crystal & theory & remark & hole barrier [eV] \\
\hline
Th(100) deposited on Te2O5(001) & ML-r2SCAN+rVV10 with HSE06 band edges & this method failed a lab check & 2.90 \\
CuS(0001) deposited on La2Pd2O5(100) & ML-r2SCAN+rVV10 with HSE06 band edges & this method failed a lab check & 2.09 \\
NiAs(10-10) deposited on BAs(110) & ML-r2SCAN+rVV10 with HSE06 band edges & this method failed a lab check & 0.41 \\
Co2B(211) deposited on NdOBr(001) & ML-r2SCAN+rVV10 with HSE06 band edges & this method failed a lab check; 4f levels left out & 3.61 \\
Al(100) deposited on Bi2Sn2O7(110) & ML-r2SCAN+rVV10 with HSE06 band edges & this method failed a lab check & 3.00 \\
TiAl3(112) deposited on In2Si2O7(110), lattice match 2 & ML-r2SCAN+rVV10 with HSE06 band edges & this method failed a lab check & 4.43 \\
I41/amd Sn(110) on P4mm BaTiO3(100) & ML-r2SCAN+rVV10 with HSE06 band edges & this method failed a lab check & 3.06 \\
Hf(10-10) deposited on cubic ZnS(100), lattice match 2 & ML-r2SCAN+rVV10 with HSE06 band edges & this method failed a lab check & 1.88 \\
Hf(10-11) deposited on RbH(100) & ML-r2SCAN+rVV10 with HSE06 band edges & this method failed a lab check & 3.55 \\
Fm-3m Al(100) on Fm-3m RbBr(100) & ML-r2SCAN+rVV10 with HSE06 band edges & this method failed a lab check & 2.79 \\
Ta2C(01-11) deposited on YF3(010) & ML-r2SCAN+rVV10 with HSE06 band edges & this method failed a lab check & 7.06 \\
Pm-3m TmAu(100) on F-43m ZnS(110), fit 2 & ML-r2SCAN+rVV10 with HSE06 band edges & this method failed a lab check; 4f levels left out & 2.38 \\